Q: What does ML-r2SCAN give for Ni2Ge (P6_3/mmc, No. 194)?
A: The highest plasma frequency is 5.77 eV.